Machine-learning estimates, not calculations

{"compound": "β-silicon nitride", "space_group": "P6_3/m", "system": "Se–H defect pair (Se_N–H_i)", "method": "ML-HSE06 hybrid DFT", "remark": "shallow levels aren't counted", "(0/2-) level relative to the valence band maximum [eV]": 5.36}